Machine-learning estimates, not calculations

* fcc Pt (110) covered by antiperovskite Ti3InN (111): estimated r2SCAN+rVV10 work of separation 5.38 J/m²
* cubic Cu3VS4 (110) covered by monoclinic Cu2GeSe3 (010): estimated r2SCAN+rVV10 work of separation 0.84 J/m²
* cubic MgS (100) covered by B2 TbMg (110): estimated r2SCAN+rVV10 (remark: this method failed a lab check: work of separation) work of separation 0.93 J/m²
* tetragonal MnO2 (100) covered by hexagonal Si3N4 (11-20): estimated r2SCAN+rVV10 work of separation 2.47 J/m²
* cubic PbSe (100) covered by hexagonal Ti2AlC (0001): estimated r2SCAN+rVV10 (remark: this method failed a lab check: work of separation) work of separation 3.13 J/m²
* R-3c CaCO3(0001) on R-3c GaF3(0001): estimated r2SCAN+rVV10 work of separation 1.1 J/m²
* Pnma ZrPtGe(100) on Fm-3m BaO(100): estimated r2SCAN+rVV10 (remark: this method failed a lab check: work of separation) work of separation 2.12 J/m²
* cubic LaZn (100) covered by orthorhombic SrSn (010): estimated r2SCAN+rVV10 work of separation 1.1 J/m²
* Pm-3m Cu3Au(111) on P63/mmc Ti2AlN(0001): estimated r2SCAN+rVV10 work of separation 4.23 J/m²
* fcc Ag (110) covered by cementite-type Cr3C (010): estimated r2SCAN+rVV10 work of separation 3.06 J/m²
* Cu3Au(111) on NaF(110) (rock salt structure): estimated r2SCAN+rVV10 (remark: this method failed a lab check: a work of adhesion's change between two substrates) work of separation 0.58 J/m²
* Fm-3m PtIn2(110) on C2/c LuNbO4(110): estimated r2SCAN+rVV10 (remark: this method failed a lab check: work of separation) work of separation 0.83 J/m²
* fcc Ag (111) covered by fluorite-type PtIn2 (111): estimated r2SCAN+rVV10 work of separation 1.62 J/m²
* cubic KBr (100) covered by cubic Ta3Al2C (100): estimated r2SCAN+rVV10 (remark: this method failed a lab check: work of separation) work of separation 0.62 J/m²
* cubic BaS (100) covered by rutile RuO2 (110): estimated r2SCAN+rVV10 (remark: this method failed a lab check: work of separation) work of separation 0.96 J/m²
* cubic LaRh2 (110) covered by α-Ti3SiC2 (0001): estimated r2SCAN+rVV10 work of separation 4.78 J/m²